glassy Si–La–Sr–Y–O–N (19 at.% Si, 14.3 at.% La, 3.5 at.% Sr, 1.9 at.% Y, 52.1 at.% O and 9.2 at.% N) / an ML model of a learned potential / density: 4.5 g/cm^3